{"formula": "amorphous Ge37As13Sb13Te37", "xc": "ML-r²SCAN with HSE06's shift", "remark": "a learned potential made the glass; this method failed a lab check", "estimated Tauc gap [eV]": 0.38}
{"formula": "a-Ge₇Sb₄₂Se₃₄Te₁₇", "xc": "ML-r²SCAN with HSE06's shift", "remark": "a learned potential made the glass; this method failed a lab check", "estimated Tauc gap [eV]": 0.78}